Estimates, from a fitted model

For each compound: ML-estimated thermal conductivity [W/mK]; ML-estimated bulk modulus [gigapascals]
HgPbF6 is 1.46 32.0
Ti3Br3.71O0.176S0.044 is 1.13 29.8
MnGeS3 is 2.75 36.1
BaCo2Si2Pb5Se14 is 0.411 35.1
NaLiS is 4.24 36.2
CaCsH2IO5 is 0.80 28.2
beryllium diphosphide (BeP2) is 37.9 85
lutetium hafnate (Lu2Hf2O7) (Fd-3m, no. 227) is 1.77 176
Er5(TbSb)2 is 7.4 56
Zn3Ga4Sn3As9P is 3.15 68
BaDy9As3O22 is 1.87 132
AgIn0.97Ga0.03GeS4 is 0.89 37.3
CdNa2S2 is 2.05 34.7
IrOTe3 is 2.15 64
Er2In2Lu2Si6O21 (C2/m, no. 12) is 4.48 163
FeSb0.94As0.06 is 2.85 95
Er2Yb2Sm2Si6O21 is 3.62 146
AuRu4La12 is 0.64 44.6
LuCuSb is 11.0 78
Ce2Si3Ag16S17 is 0.311 49.6
Li2SN2O6 is 1.57 23.1
PrMn4N12 is 4.77 70
Ti0.26SbZr0.74Co is 11.8 133
CeSbS2O is 0.91 68